Rough figures, taken from calculations and perturbed at random.

With exchange and correlation described by approximate r2SCAN+rVV10 with HSE06 band edges, the Schottky barrier height for electrons for I4/mcm W2B(001) on Fm-3m CaF2(110) (remark: this method failed a lab check: a barrier's change between two metals on one substrate) is 3.2 eV.
Going by approximate r2SCAN (VASP, relaxed, k points: 3), the change in electron Schottky barrier height for an amorphous Ti0.50(Si,Ge)0.50 contact to Si0.5Ge0.5 with Ge replaced by S in the film (site 8 of wide sample 3, neighbors: 4 Ti, 2 Ge) should be about -0.12 eV.
The predicted metastable (-1/-2) charge transition level above the VBM for the carbon–vacancy complex (C_{As}–V_{As}) in zinc-blende GaAs, using approximate DFT-HSE06, is 1.40 eV.
Result for migration of the In_{La}–V_{La} pair in hexagonal La2O3 (q = -3), approximate DFT-HSE06 level, highest transition state energy for dopant hopping: 1.32 eV.
Property: hole injection barrier; system: amorphous Ta0.9Sr0.1O2.35 on GaN (remark: a learned potential made the glass); approximate r2SCAN with hybrid band edges value: 1.7 eV.
The approximate r2SCAN+rVV10 with HSE06 band edges number for the valence band lineup (bottom layer measured from the top layer) of Mo0.5W0.5Te2 on MoSe2 (remark: this method failed a lab check: barrier for holes) is about -0.9 eV.
For the conduction band lineup (Si0.5Ge0.5 measured from Ge) for the Si0.5Ge0.5/Ge(001) interface (remark: the alloy is an ordered stand-in), the approximate DFT-r2SCAN value is -0.09 eV.
The short answer is that the approximate r2SCAN+rVV10 with HSE06 band edges conduction band lineup (film measured from the substrate) for Fd-3m Si(111) on R-3c IrF3(0001) is about -0.70 eV.
Within the approximate DFT-HSE06 approximation, the 3D migration barrier for vanadium migration by the interstitial mechanism in YOF (R-3m, rhombohedral, charge +2, unpaired electrons: 3) (remark: r2SCAN's barrier changed by +0.32 eV from the smaller supercell to the larger, so it may not be converged in the cell's size; In r2SCAN the search met a form with two or more host atoms on other elements' sites, 3.3 eV under the path's top) takes the value 3.70 eV.
The predicted segregation energy from bulk Si0.5Ge0.5 for Sn substituting for Ge or Si at the Si0.5Ge0.5/Si(001) heterointerface (1.69 x 10^14 cm^-2) (remark: the alloy is an ordered stand-in), using approximate DFT-r2SCAN, is about 0.03 eV.
Within approximate DFT-r2SCAN, the segregation energy at the most favorable site for Ga in W at 800 K comes to -1.55 eV.
If approximate PBE0 is used for the lutetium–titanium complex (Lu_{Hf}–Ti_{Hf}) in m-HfO2, the resulting (+1/0) charge transition level above the VBM is 0.71 eV.
Approximate DFT-HSE06 puts the barrier to migration along the (0 0 1) plane for B migration by the interstitial mechanism in LaAlO3 (R-3c, rhombohedral, charge +3) at 1.1 eV.
In the case of InAlP2(001) contacted by TiGe2 (remark: this method failed a lab check: a barrier's change between two contacts on one III–V crystal; this method failed a lab check: a barrier's change between two nitrides or other such compounds on Si or Ge), the Schottky barrier height for electrons from approximate r2SCAN with HSE06 band edges is 1.19 eV.
If you need the dopant segregation energy (interface minus Ge bulk) for interstitial sodium at the interface of germanium grown on (001)-oriented Si0.25Ge0.75 (1.59 x 10^14 cm^-2) (remark: the alloy is an ordered stand-in), approximate DFT-HSE06 gives about -0.08 eV.
